| Crystal | Space group | System | Theory | E_vac − E_VBM [eV] |
|---|---|---|---|---|
| LaGaTe2 | R-3m | (01-18) surface | ML-r2SCAN | 4.15 |